compound; symmetry; system; method; remark; result
tetragonal La₂YMgO₅Cl; I4̄c2; -; ML-r2SCAN; -; formation energy -3.44 eV per atom
Hf₃Ga gate electrode on HfO₂; -; -; ML-r2SCAN; a learned potential made the glass; unrelaxed work of separation 3.44 J/m²
Ag(001) on LiCl(001) (rock salt structure); -; -; ML-r²SCAN+rVV10 with HSE06 band edges; -; electron barrier 3.64 eV
rhombohedral cesium praseodymium sulfide CsPrS₂; R3̄m; -; ML-r²SCAN and r²SCAN+rVV10; -; static dielectric constant 12.4
triclinic Rb₃GePSe₇; P1̄; N_Se; ML-HSE06; further charges may be stable; transition level above valence band (0/-1) 0.96 eV
RbTlGa2Cl8; C2/m; -; ML-r²SCAN+U+rVV10; -; hole mass 4.5 m_e
triclinic Pt₄C₃Tl; P1; -; ML-r2SCAN; -; formation energy 0.01 eV per atom
FeCo(110) (Pm3̄m) contact on SnTe(110) (Fm3̄m); -; -; ML-r²SCAN+rVV10 with HSE06 band edges; this method failed a lab check; electron barrier 0.20 eV
Ti(0001) on Ta₃N₅(110) (pseudobrookite structure); -; -; ML-r²SCAN+rVV10 with HSE06 band edges; -; electron barrier 0.25 eV
tetragonal lanthanum tin telluride La₂Sn₂Te₅; P4₂/nmc; -; ML-r²SCAN+rVV10; -; estimated band gap 0.17 eV
Ni2VAl; Fm-3m; neutral Ni vacancy, Ni-rich; ML-r2SCAN; -; formation energy 0.99 eV
orthorhombic Mo-Ir compound Mo₃Ir₅; Amm2; (1 2 2) surface; ML-r2SCAN; -; surface energy 2.91 J/m²